Crystal, Space group, Case, Functional, Remark, Result
F-43m ScAuSn(110) on Fm-3m NaI(110), -, -, ML-r2SCAN+rVV10, this method failed a lab check, work of separation W_sep 0.81 J/m2
"interface of SrHfO3 with PbTi0.25Hf0.75O3, coherently strained to (001)-oriented SrZrO3", -, -, an ML model of a dielectric-dependent hybrid+SOC, this method failed a lab check, conduction band offset (second layer relative to the first layer) -1.86 eV
MgMnV(BO3)2(11-1) surface, "P2/m, no. 10", from the bulk band edges, ML-DFT-HSE06, -, IP 4.49 eV
orthorhombic Ca2Sn (001) on top of monoclinic As2Te3 (100), -, -, ML-r2SCAN+rVV10 with HSE06 band edges, -, valence band offset (film relative to the substrate) 0.73 eV
Ba3Sr9Po6Se4S2, "Pmm2, no. 25", -, ML-r2SCAN+rVV10, -, compression modulus 36.9 GPa
ZnP4, "P41212, no. 92", point defect C_P, ML-DD-RSH-CAM, further charges may be stable, (-/0) acceptor level above the valence band 0.30 eV
Cs2Rb2TlInO, "R-3m, no. 166", -, ML-DFT-r2SCAN, -, G 5.4 GPa
CoHfCl6(100) surface, "Fm-3m, no. 225", from the bulk band edges, ML-DFT-HSE06, -, IP 8.41 eV
Sc2Cu3Zn8La6, R-3m, -, ML-DFT-r2SCAN, -, bulk resistivity at room temperature 125 uOhm cm
MgNiGe2O6(110) surface, "C2/c, no. 15", -, ML-RPBE, -, Ead of H using RPBE 0.62 eV
β-Ga2O3 (001) with a TaPt2 overlayer, -, -, ML-DFT-r2SCAN, -, interfacial energy 1.47 J/m2
amorphous Li28S20Se52, -, -, ML-r2SCAN+rVV10, a learned potential made the glass, E_form -0.36 eV per atom